Machine-learning estimates, not calculations

compound & space group & case & theory & remark & position of the +8/+6 level above the VBM [eV] \\
\hline
alpha-Al2O3 & R-3c & Re on Al's site next to Si on O's site & estimated HSE06 & shallow levels aren't counted & 1.06 \\